Estimates, from a fitted model

ML-estimated electrical resistivity ρ [μΩ·cm]:
Tb₂Mn₂SnGe is 226
AuNb₂Mo is 33.0
PrCo₄Ge₁₂ is 98
NaPmRu₄ is 77
YFe2Rh2C is 122
HfZrTiNbC₄ [No. 225] is 50
RbEu(CoAs)₄ is 101
Sc₂TiSi₄ [No. 71] is 45.1
Ag2W is 24.2
YGe2Pb is 37.8
PrAl₁.₀₉Si₀.₉₁ is 52
RbPd2Se2 is 165
CaPd is 6.1
TmFe₂Si₂ is 94
Ce₂B₄C is 75
Pr₂MoO₂ is 121
BaNi₂Fe₉ is 67
HoGa2Fe2 is 98
TaPd [No. 51] is 28.8
Pr(Se₃Ru)₄ [No. 204] is 321
Pr(Ge₃Rh)₄ is 196
Yb₅Al₁₇Si₆Ru₄ is 74
DyW₇ [No. 123] is 20.2
TiSiRh is 212
Eu₀.₉₉Ca₀.₀₁CuBi is 128
EuFeNiAs₂ is 169
La21Co8Si7C12 is 210
Nd₀.₈Tb₀.₂ is 87
DyB₆Rh₁₂ [No. 166] is 55
CaAs₂ is 91
Tm₂Cr₃Ge₅ is 218
Zr₀.₀₂Ti₀.₉₈As is 112